1. BaCaCr₂O₈ (space group R3̄, no. 148), at 300 K: ML-r2SCAN+U median group velocity of heat-carrying phonons 2.14 km s⁻¹